Estimated by a model fitted to DFT

estimated HSE06 gives Sc_Si-N_i in 4H-SiC (No. 186) a pairing energy ((Sc_Si–N_i) (q = 0) formed from Sc_Si (q = -1) + N_i (q = +1), isolated defects minus complex) of 1.2 eV. estimated HSE06 predicts that As_Hf-Zn_Zr in HfZrO4 (hafnium zirconium oxide) (No. 7) (ordered arrangement of the alloy atoms) (remark: shallow levels aren't counted) has a (-/3-) level relative to the valence band maximum of 3.72 eV. ML-estimated HSE06 gives C_Se-Li_Zn in sphalerite ZnSe (remark: shallow levels aren't counted) a (2-/3-) level relative to the valence band maximum of 1.91 eV. ML-HSE06 predicts that Sr on Hf's site next to interstitial F in HfO2 (Pca21) (remark: shallow levels aren't counted) has a (-/3-) level relative to the valence band maximum of 1.9 eV. estimated HSE06 predicts that Ag on Si's site next to interstitial Cu in diamond cubic Si (Fd-3m) has a pairing energy ((Ag_Si–Cu_i) (q = +1) formed from Ag_Si (q = 0) + Cu_i (q = +1), isolated defects minus complex) of 0.61 eV. estimated HSE06 gives Y_Si-Na_i in α-quartz SiO2 a pairing energy (EF at midgap, isolated defects minus complex) of 1.41 eV. ML-predicted HSE06 predicts that Ag on Ga's site next to Sn on Ga's site in β-Ga2O3 (C2/m) has a pairing energy ((Ag_Ga–Sn_Ga) (q = +2) formed from Ag_Ga (q = +1) + Sn_Ga (q = +1), isolated defects minus complex) of -0.22 eV. estimated HSE06 predicts that C_O-Se_O in corundum (Al2O3) has a pairing energy (neutral defects, isolated defects minus complex) of 1.3 eV. ML-HSE06 predicts that C_N-Sb_Ga in wurtzite GaN has a pairing energy ((C_N–Sb_Ga) (q = +1) formed from C_N (q = -1) + Sb_Ga (q = +2), isolated defects minus complex) of 1.55 eV. estimated HSE06 gives a complex of Mg at a substitutional site and interstitial vanadium in C (No. 227) a pairing energy ((Mg_C–vanadium_i) (q = -1) formed from Mg_C (q = -2) + vanadium_i (q = +1), isolated defects minus complex) of 4.18 eV. ML-predicted HSE06 gives V_Ge-C_i in tetragonal GeO2 (remark: shallow levels aren't counted) a (-/2-) level relative to the valence band maximum of 2.74 eV. surrogate HSE06 predicts that Sn on B's site next to Sr on B's site in BN (F-43m) has a pairing energy ((Sn_B–Sr_B) (q = +2) formed from Sn_B (q = +1) + Sr_B (q = +1), isolated defects minus complex) of 0.17 eV. surrogate HSE06 gives Hf on Al's site next to Mn on Al's site in wurtzite AlN (P63mc) a pairing energy ((Hf_Al–Mn_Al) (q = +1) formed from Hf_Al (q = +1) + Mn_Al (q = 0), isolated defects minus complex) of 0.21 eV. surrogate r²SCAN predicts that vacancy-mediated Ta diffusion on the La sublattice in hexagonal La2O3 (No. 164) (-1 charge state) has a migration barrier of 2.15 eV. ML-estimated HSE06 gives C_O-Cl_i in monoclinic ZrO2 (remark: shallow levels aren't counted) a (3+/+) level relative to the valence band maximum of 2.82 eV.